# Properties predicted by machine learning for real and hypothetical materials

AuCu2SbSe4 (I-42m) by ML-DFT-r2SCAN → resistivity times mean free path along best axis 70 ×10⁻¹⁶ Ω m²
Ga2Pd4Sr (Cmmm) by ML-DFT-r2SCAN → resistivity times mean free path along best axis 13.0 ×10⁻¹⁶ Ω m²
Zn9Cu2Sr (I41/amd) by ML-DFT-r2SCAN → resistivity times mean free path along best axis 16.8 ×10⁻¹⁶ Ω m²
ScNi3Ru12 (P4/mmm) by ML-DFT-r2SCAN → resistivity times mean free path along best axis 6.86 ×10⁻¹⁶ Ω m²